Rough figures, taken from calculations and perturbed at random

Within approximate HSE06, the (Cl_C + Si_C) complex in 4H-silicon carbide is found to have a pairing energy for neutral pair from neutral constituents (energy released on pairing) of 0.18 eV. Within approximate HSE06, the (C_Al + C_Al) complex in alpha-aluminum oxide (space group R-3c) (remark: C_Al–C_Al(-6) may not be converged; the host may rearrange around C_Al(-3)) is found to have a pairing energy for (C_Al–C_Al)′′′′′′ formed from C_Al′′′ + C_Al′′′ (energy released on pairing) of 2.67 eV.